Formula  Symmetry  Case  Method  Median v_g of heat-carrying phonons [km/s]
BaYTlTe2S  Cmcm, orthorhombic  at 300 K  ML-r2SCAN+rVV10  1.5
GeNCl  R-3m, rhombohedral  at 300 K  ML-r2SCAN+rVV10  3.3
BaCaMn2O6  P63/mmc, hexagonal  at 300 K  ML-r2SCAN+U  3.2
MgNi2(PO4)2  R-3, rhombohedral  at 300 K  ML-r2SCAN+U  3.8
NdHo3S6  P21/m  at 300 K  ML-r2SCAN+rVV10  2.2
C14H24F4N4Ti  P-1, triclinic  at 300 K  ML-r2SCAN+rVV10  2.3
BaAgScSe3  Cmcm, orthorhombic  at 300 K  ML-r2SCAN+rVV10  1.9
WOCl3 (tungsten oxytrichloride)  P42/mnm, tetragonal  at 300 K  ML-r2SCAN+U  3.4
BaBiF7  P21/m, monoclinic  at 300 K  ML-r²SCAN  1.6
FeSeO3  P21/c, monoclinic  at 300 K  ML-r2SCAN+rVV10  2.3
CsDySe2O8  P2/c, monoclinic  at 300 K  ML-r²SCAN  1.7
K2CsAlF6  Fm-3m, cubic  at 300 K  ML-r²SCAN  2.1
CdFe2Te4  Pc, monoclinic  at 300 K  ML-r²SCAN  1.3
La4YSc2RhSe12  Cm  at 300 K  ML-r²SCAN  1.8
Au2O(TeO3)2  Pba2, orthorhombic  at 300 K  ML-r2SCAN+rVV10  1.7
AgPuBr5  C2/c  at 300 K  ML-r2SCAN+rVV10  1.17
CuAl5O8  F-43m, cubic  at 300 K  ML-r²SCAN  3.8
Ca3PbF8  I4/mmm  at 300 K  ML-r²SCAN  2.5
BaSrGaGeN  P21/m, monoclinic  at 300 K  ML-r2SCAN+rVV10  2.1
KMnAsS5  P-1, triclinic  at 300 K  ML-r2SCAN+rVV10  2.0
Cd4B6O12S  I-43m, cubic  at 300 K  ML-r²SCAN  3.1
Na5AuSe4  C2/m, monoclinic  at 300 K  ML-r²SCAN  1.7
La2Hf2O5S2  I4/mmm, tetragonal  at 300 K  ML-r²SCAN  2.7
Li4Ga3Ge3O12Br  P-43n  at 300 K  ML-r²SCAN  2.6
MgTa2O4  Pnnm, orthorhombic  at 300 K  ML-r²SCAN  3.4
FeCuOS  Pca21, orthorhombic  at 300 K  ML-r²SCAN  2.1
CaMn2As2  I4/mmm, tetragonal  at 300 K  ML-r²SCAN  2.1
Ga2CrScO6  C2/c, monoclinic  at 300 K  ML-r2SCAN+U  3.8
K4GeTe4  I-42m, tetragonal  at 300 K  ML-r2SCAN+rVV10  1.3
Sr2CaFeO4F  Fmmm, orthorhombic  at 300 K  ML-r²SCAN  2.9
Li2YScS4  P-1, triclinic  at 300 K  ML-r²SCAN  3.2
Na2TiOSe2  P21/c, monoclinic  at 300 K  ML-r²SCAN  2.0